Within ML-r²SCAN, BaCu3W2 [Cmcm] is found to have an interband ε2 (0.5 eV) of 36.
Within ML-r2SCAN+rVV10, a Ca (111)/X2 oxyorthosilicate-type Y2SiO5 (001) stack (remark: this method failed a lab check) is found to have a contact angle of 8 degrees.
Within ML-r²SCAN, VPd12Ag3 [P4/mmm] is found to have an elastic constant (C11) of 204 GPa.
Within ML-r²SCAN, the (21-34) surface of Ba2NiY6O12 [R-3] is found to have a tensile surface stress averaged over directions of 0.5 N/m.
Pb3Ta3O10 [Cmcm] was studied in ML-r²SCAN, where its cohesive energy equals 6.2 eV/atom.
Within ML-r2SCAN+rVV10, PdCrO5 [P2/c] is found to have a lead of parallel spins over the best other order of -11 meV per magnetic atom.
Within ML-r2SCAN+rVV10, BaCoZn [P-6m2] is found to have a spin polarisation at Fermi level of -7 %.
KTeO3F [P-3m1] was studied in ML-r2SCAN shifted to the HSE06 gap, where its direct absorption at 589 nm equals 0 per μm.
Within ML-r²SCAN, MgGa3NiAg2Ir [I-42m] is found to have a least unscreened plasma energy over polarisations of 4.4 eV.
Within ML-r²SCAN, AgGa [P21/m] is found to have a Poisson ratio of 0.36.
Within ML-r²SCAN, Ce6Ti6Te5RuSe3 [P-62m] is found to have a mean sound speed of 2.8 km/s.
Within ML-r²SCAN, CaRh5AuP2 [P4/mmm] is found to have a Debye temperature of 369 K.
Within ML-r²SCAN, Ca2AlCu4MoRh2 [C2/c] is found to have a reflectance (650 nm) of 57 %.
Cs2NaMnH6 [P-3m1] was studied in ML-r²SCAN, where its volume equals 19 Å³ per atom.
Ca8BiP4 [C2/m] was studied in ML-r2SCAN+rVV10, where its elastic constant (C11) equals 61 GPa.
RbRh(TeO4)2 [C2/m] was studied in ML-r2SCAN shifted to the HSE06 gap, where its onset of direct absorption at 10 per μm equals 3.3 eV.